Estimated by a model fitted to DFT

When orthorhombic NiGe(101)/cubic ScPt(110) is calculated with ML-r2SCAN+rVV10, the work of separation per unit area is 2.66 J m-2. When body-centered cubic V(111)/monoclinic Ir4Si5(100) is calculated with ML-r2SCAN+rVV10, the work of separation per unit area is 4.91 J m-2. When cubic HfN(100)/monoclinic NbTe2(10-1) is calculated with ML-r2SCAN+rVV10, the work of separation per unit area is 0.96 J m-2. When monoclinic Cu2GeSe3(010)/cubic BaSe(100) is calculated with ML-r2SCAN+rVV10, the work of separation per unit area is 0.5 J m-2. We ran ML-r2SCAN+rVV10 on body-centered cubic V(110)/orthorhombic Nb2B3(010) and found that its work of separation per unit area is 4.52 J m-2. We ran ML-r2SCAN+rVV10 on body-centered cubic K(110)/sulvanite-type Cu3VSe4(100) (remark: this method failed a lab check: work of separation) and found that its work of separation per unit area is 1.1 J m-2. When body-centered cubic Ag3PO4(100)/cubic BaZrO3(100) is calculated with ML-r2SCAN+rVV10, the work of separation per unit area is 1.6 J m-2. We ran ML-r2SCAN+rVV10 on cubic CeO2(111)/orthorhombic Ag2GeS3(010) and found that its work of separation per unit area is 0.84 J m-2. When P4/mbm Ta3B2(111) on I-42d CuBSe2(101) is calculated with ML-r2SCAN+rVV10 (remark: this method failed a lab check: work of separation), the work of separation per unit area is 2.63 J m-2. We ran ML-r2SCAN+rVV10 on anti-ThCr2Si2-type Gd2BiO2(101)/tetragonal CsAgO(110) (remark: this method failed a lab check: work of separation) and found that its work of separation per unit area is 0.76 J m-2. We ran ML-r2SCAN+rVV10 on Pm-3m NbRh3(110) on P21/m ZrTe3(10-1) and found that its work of separation per unit area is 2.77 J m-2. We ran ML-r2SCAN+rVV10 on cubic Xe(110)/orthorhombic OsAs2(101) and found that its work of separation per unit area is 0.25 J m-2. When tetragonal CuAu(101)/face-centered cubic Pt(100) is calculated with ML-r2SCAN+rVV10, the work of separation per unit area is 3.5 J m-2. We ran ML-r2SCAN+rVV10 on hexagonal WN(10-10)/cubic La(111) and found that its work of separation per unit area is 3 J m-2. When SiC(110) [F-43m]/orthorhombic ScAlO3(001) is calculated with ML-r2SCAN+rVV10, the work of separation per unit area is 3.79 J m-2. We ran ML-r2SCAN+rVV10 on Cu3Au-type HfIr3(100)/monoclinic Pt3Si(110) and found that its work of separation per unit area is 4.95 J m-2. We ran ML-r2SCAN+rVV10 on Fd-3m TiW(100) [bcc (100)] on P63/mmc Nb4AlC3(0001) and found that its work of separation per unit area is 4.03 J m-2. We ran ML-r2SCAN+rVV10 on cubic LaMg(100)/cubic YPd3(110) and found that its work of separation per unit area is 3.5 J m-2. We ran ML-r2SCAN+rVV10 on MgCu2-type HfMo2(100)/face-centered cubic Au(111) and found that its work of separation per unit area is 3.92 J m-2. We ran ML-r2SCAN+rVV10 on wolframite-type InNbO4(010)/trigonal MgI2(0001) and found that its work of separation per unit area is 0.31 J m-2. We ran ML-r2SCAN+rVV10 on Cmcm ZrGe2(001) on Fm-3m TiC(100) and found that its work of separation per unit area is 2.21 J m-2. We ran ML-r2SCAN+rVV10 on face-centered cubic Pd(100)/face-centered cubic Au(110) and found that its work of separation per unit area is 2.81 J m-2. When Pb(111) in contact with δ-MoN-structured MoN(0001) is calculated with ML-r2SCAN+rVV10 (remark: this method has passed no lab check, and failed one on pairs that react), the interface separation energy is 1.38 J m-2. When Pnma NiSi(001) on Pnma Ni3B(010) is calculated with ML-r2SCAN+rVV10, the work of separation per unit area is 4.71 J m-2.